Zr3Al15Ni3PdRh8 (I4mm, No. 107) by ML-r²SCAN → lowest plasmon 18.7 eV
RhC2V8 (Immm) by ML-r²SCAN → sunlight absorbed by an opaque piece 37.5 %
AgAlAs2Se6 (P-31c) by ML-r2SCAN+rVV10 and r2SCAN → hole polaron binding 21.7 meV
LaAu2Sn2 (P2_1/m, No. 11) by ML-r²SCAN → least unscreened plasma energy over polarisations 3.24 eV
Ca5Cu2Cd (I4/mcm, No. 140) by ML-r²SCAN → mean sound speed 2.38 km/s
K2LiLaSb2 (Ibam), at 300 K by ML-r²SCAN → median lifetime (heat carriers) 11.4 ps
KH2PO2 (C2/c) by ML-r²SCAN → distance to the next valence band 0.009 eV
Ti4Mn2Al5Si4Au (Cm, No. 8) by ML-r²SCAN → Young's modulus 211 GPa
La3CrS6 (Pnnm) by ML-r²SCAN → distance to the next conduction band of its spin 0.33 eV
Rb3Np2U2TlS12 (Cc, No. 9) by ML-r2SCAN+rVV10 shifted to the HSE06 gap → refractive index at 589 nm 2.73
Ba6AgSi2 (Immm, No. 71) by ML-r²SCAN → cohesive energy 3.01 eV/atom
LaNbVPd2 (Cm, No. 8) by ML-r²SCAN → sunlight absorbed by an opaque piece 40.1 %
LiMnSi2O6 (C2/c, No. 15) by ML-r2SCAN+U → hole density of states mass 6.0 m_e
Ga2Cr4O9 (C2/c) by ML-r2SCAN+U → vibrational free energy (100 K) 76.6 meV/atom
Hf4Zr2MnZn17 (P-6m2, No. 187) by ML-r²SCAN → unscreened plasma energy of free electrons 2.75 eV
ZrNbMn2 (P4/mmm, No. 123) by ML-r²SCAN → interband ε2 (1.5 eV) 21.0